Surrogate-model predictions

bulk 2H-WSe2, In on W's site next to Ti on W's site
functional: estimated HSE06
equilibrium binding energy at the conduction band's bottom: -1.51 eV

β-Si3N4, complex of K on the Si site and interstitial Li
functional: estimated HSE06
defect-pair binding energy for K_Si(-3) + Li_i(+1) → K_Si–Li_i(-2): 2.63 eV

beta-Ga2O3, Ta_Ga-Zn_Ga pair
functional: estimated HSE06
binding energy (positive if they attract) (Ta_Ga(+2) + Zn_Ga(-1) → Ta_Ga–Zn_Ga(+1)): 1.03 eV

rock-salt MgO, Al atom occupying a Mg site next to Cl on the O site
functional: ML-estimated HSE06
binding energy for E_F pinned at the valence band's top: -0.37 eV

germanium, O at an interstitial site as a nearest neighbour of substitutional O on the Ge site
functional: ML-predicted HSE06
charge-conserving binding energy for O_Ge(0) + O_i(0) → O_Ge–O_i(0): 1.2 eV

α-quartz SiO2 (P3221), nearest-neighbor pair of substitutional Si on the O sublattice and Al at a Si site
functional: estimated HSE06
association energy for Al_Si(0) + Si_O(+2) → Al_Si–Si_O(+2): 4.42 eV

diamond cubic Si (Fd-3m), nearest-neighbour configuration of the Ni interstitial and one Fe atom in an interstitial position
functional: estimated HSE06
binding energy evaluated at the valence band's top: 0.18 eV

polar orthorhombic HfO2, Mn occupying one Hf site and F at a site normally held by O side by side
functional: ML-HSE06
binding energy of the complex formed via F_O(+1) + Mn_Hf(+2) → F_O–Mn_Hf(+3): -0.19 eV

4H-SiC, C interstitial and Ti occupying one C site side by side
functional: ML-predicted HSE06
neutral-state association energy: 1.3 eV

hexagonal La2O3 (P-3m1), interstitial Cl beside Be in place of one La atom
functional: surrogate HSE06
energy lowering upon pairing, Be_La(-1) + Cl_i(+1) → Be_La–Cl_i(0): 1.09 eV

anatase (TiO2), first-neighbour pair formed by a single S atom replacing O and a single Cu interstitial
functional: estimated HSE06
binding energy (positive if they attract) (S_O(0) + Cu_i(+1) → S_O–Cu_i(+1)): 0.3 eV

wurtzite AlN, Hf on the Al sublattice with substitutional Cl on the N site as its nearest neighbour
functional: ML-estimated HSE06
binding energy of the pair in charge state +3: -1.23 eV